Estimates for ideal, clean interfaces

Q: What does surrogate r2SCAN+rVV10 give for a Sr(001) coating on Sn-terminated 211 MAX-type Ti<sub>2</sub>SnC(0001) (remark: this method has passed no lab check, and failed one on pairs that react)?
A: The W<sub>sep</sub> is 1.8 J m-2.

Q: What does surrogate r2SCAN+rVV10 give for P63/mmc Ta2GaC(0001) on P63/mmc Tm(0001)?
A: The W<sub>sep</sub> is 3.8 J m-2.

Q: What does surrogate r2SCAN+rVV10 give for LiGa(110) (Fd-3m) grown on Ru(10-10) (P6<sub>3</sub>/mmc)?
A: The W<sub>sep</sub> is 3.3 J m-2.

Task: estimate the surrogate r2SCAN+rVV10 result for RbO(011) (Immm) grown on FeAs<sub>2</sub>(010) (Pnnm).
Answer: W<sub>sep</sub> 0.4 J m-2

Task: estimate the surrogate r2SCAN+rVV10 result for Au<sub>2</sub>O<sub>3</sub>(110) (Fdd2) grown on CaS(100) (Fm-3m).
Answer: W<sub>sep</sub> 2.5 J m-2

Task: estimate the surrogate r2SCAN+rVV10 result for Tc(10-11) (P6<sub>3</sub>/mmc) grown on Cd(0001) (P6<sub>3</sub>/mmc).
Answer: W<sub>sep</sub> 2.8 J m-2

Q: What does surrogate r2SCAN+rVV10 give for P-3m1 HfS2(0001) on Fm-3m LiBr(110)?
A: The W<sub>sep</sub> is 0.2 J m-2.

Task: estimate the surrogate r2SCAN+rVV10 result for P6/mmm NbB2(10-11) on Pnma Co2Si(001).
Answer: W<sub>sep</sub> 3.8 J m-2

Task: estimate the surrogate r2SCAN+rVV10 result for PdCu<sub>3</sub>(111) (Pm-3m) grown on HfSiS(001) (P4/nmm).
Answer: W<sub>sep</sub> 1.2 J m-2

Q: What does surrogate r2SCAN+rVV10 give for Pm-3m Pd3Sn(100) on P-3m1 CaI2(0001) (remark: this method failed a lab check: work of separation)?
A: The W<sub>sep</sub> is 0.7 J m-2.

Q: What does surrogate r2SCAN+rVV10 give for Sr(0001) (P6<sub>3</sub>/mmc) grown on Ni<sub>3</sub>Sn<sub>4</sub>(001) (C2/m)?
A: The W<sub>sep</sub> is 1.7 J m-2.

Q: What does surrogate r2SCAN+rVV10 give for P42/mnm CrO2(101) on P63/mmc Mg(10-10)?
A: The W<sub>sep</sub> is 3.1 J m-2.

Task: estimate the surrogate r2SCAN+rVV10 result for InOF(011) (Fddd) grown on GdVO<sub>4</sub>(100) (I4<sub>1</sub>/amd).
Answer: W<sub>sep</sub> 1.3 J m-2

Task: estimate the surrogate r2SCAN+rVV10 result for Pm-3m FeNi3(110) on I4/mmm La2O2Te(103) (remark: this method failed a lab check: work of separation).
Answer: W<sub>sep</sub> 1.5 J m-2

Task: estimate the surrogate r2SCAN+rVV10 result for P63/mmc Zr(0001) on I4/mcm Cr5B3(001).
Answer: W<sub>sep</sub> 4.9 J m-2

Task: estimate the surrogate r2SCAN+rVV10 result for NdB<sub>6</sub>(111) (Pm-3m) grown on B<sub>13</sub>C<sub>2</sub>(01-12) (R-3m).
Answer: W<sub>sep</sub> 3 J m-2

Task: estimate the surrogate r2SCAN+rVV10 result for MgCl<sub>2</sub>(0001) (P-3m1) grown on HgCdO<sub>2</sub>(100) (C2/m).
Answer: W<sub>sep</sub> 0.3 J m-2

Task: estimate the surrogate r2SCAN+rVV10 result for Ti<sub>3</sub>B<sub>4</sub>(001) (Immm) grown on Mo<sub>2</sub>GaC(10-10) (P6<sub>3</sub>/mmc).
Answer: W<sub>sep</sub> 4 J m-2

Task: estimate the surrogate r2SCAN+rVV10 result for a Re(0001) coating on orthorhombic perovskite-type NaTaO<sub>3</sub>(010) (remark: this method failed a lab check: a work of adhesion's change between two substrates).
Answer: W<sub>sep</sub> 0.7 J m-2

Q: What does surrogate r2SCAN+rVV10 give for CaSO<sub>4</sub>(001) (Cmcm) grown on BeS(111)B (F-43m)?
A: The W<sub>sep</sub> is 0.6 J m-2.

Q: What does surrogate r2SCAN+rVV10 give for P6/mmm SrAg5(0001) on P4/nmm Ta2Se(001)?
A: The W<sub>sep</sub> is 0.9 J m-2.

Task: estimate the surrogate r2SCAN+rVV10 result for SmRh(111) (Pm-3m) grown on LuPd(110) (Pm-3m).
Answer: W<sub>sep</sub> 2.8 J m-2

Q: What does surrogate r2SCAN+rVV10 give for SrSi<sub>6</sub>N<sub>8</sub>(110) (Imm2) grown on CaF<sub>2</sub>(110) (Fm-3m)?
A: The W<sub>sep</sub> is 1 J m-2.

Task: estimate the surrogate r2SCAN+rVV10 result for Lu(0001) (P6<sub>3</sub>/mmc) grown on TiN(100) (Fm-3m).
Answer: W<sub>sep</sub> 2.6 J m-2